Approximate values from a learned model for possibly hypothetical materials.

With ML-r2SCAN+D4, we obtain for Na₅Li₁₀Y₂Np₃Cl₃₀ [C2/c, #15] a saturation magnetization of 0.11 T.
With ML-r2SCAN, we obtain for Ba7Ge(BO3)6 [R-3] a total infrared absorption intensity of 24490 km/mol.
Calculations on Rb₂Sc₂PaO₆ [C2/m, #12] with ML-r2SCAN+rVV10 shifted to the HSE06 gap yield an estimated absorption threshold measured from the band-gap energy of 0.05 eV.
With ML-r2SCAN shifted to the HSE06 gap+SOC, we obtain for CsKTl2I4 [P2/m] an optical birefringence (λ → ∞) of 0.012.
Calculations on ordered Rb₀.₂₅Na₀.₂₅Cs₀.₅I [P2/m, #10] with ML-r2SCAN shifted to the HSE06 gap+SOC yield a long-wavelength refractive index of 1.7.
With ML-r2SCAN, we obtain for AlCrS₃ [C2/c, #15] an estimated dE_g^dir/d ln V of -1.7 eV.
Calculations on Pb₂CaO₂Br₂ [C2/m, #12] with ML-HSE06 yield a bandgap calculated with spin–orbit coupling (SOC) of 3.3 eV.
With ML-DD-r2SCANH with spin-orbit coupling, we obtain for KCdSbTe₃ [P2₁/m, #11] a bandgap difference (lowest direct − fundamental, DD-r2SCANH) of 0.14 eV.
Calculations on Rh₆Ag₃Ge [P2₁/m, #11] with ML-r2SCAN yield a calculated density of 11 g/cm^3.
With ML-r2SCAN, we obtain for Nb₂TiCo₉ [P4/mmm, #123] a longitudinal elastic wave velocity (vl) of 6.1 km s⁻¹.
With ML-r2SCAN, we obtain for Hf₄Zr₈HgPd₃ [I4/m, #87] a reflectivity (450 nm) of 55 %.
Calculations on CaMgV₅Cu₂O₁₆ [P1, #1] (300 K) with ML-r2SCAN yield a wavenumber below which vibrational modes carry 50% of the heat current of 53 1/cm.
Calculations on Tl₂Hg₂S₃ [R-3m, #166] with ML-r2SCAN yield a mean atomic volume of 28 Å3/atom.
With ML-r2SCAN+rVV10, we obtain for TiSbF [Pmmn, #59] a zero-point vibrational energy of 36 meV/atom.
With ML-r2SCAN, we obtain for Pd4ScIn [C2/m] a 13 component of the elastic stiffness tensor in Voigt notation of 102 GPa.
With ML-r2SCAN+U, we obtain for La₂Ga₂O₇ [C222, #21] an estimated change in band gap per unit volumetric strain of 0.1 eV.
With ML-HSE06, we obtain for GdO(NO₃) [Pcca, #54] an estimated lowest direct bandgap of 4.7 eV.
Calculations on CrIr₃Ga₂ [P4/mmm, #123] with ML-r2SCAN yield a dip position in the reflection spectrum of 481 nm.
Calculations on YRuSn₂ [P2₁/m, #11] with ML-r2SCAN yield a quasi-static Q_LSPR (−ε1/ε2) at 633 nm of 0.0.
With ML-r2SCAN, we obtain for V₅GaIr₄ [P4/mmm, #123] an interband ε2 at 1.5 eV of 30.
Calculations on LiNbHg2Se2S2 [Cmmm] with ML-r2SCAN yield an electron density-of-states effective mass of 1.2 m_e.
Calculations on Y3Rh4Sn13 [Pm-3n] with ML-r2SCAN yield a reflectance at the dip minimum of 55 %.
Calculations on In₂RuO₆ [Pbcn, #60] with ML-r2SCAN yield a F_vib(100 K) of 63 meV/atom.
With ML-r2SCAN and HSE06, we obtain for HoTa₇O₁₉ [P-6c2, #188] a lattice contribution to the static dielectric constant of 32.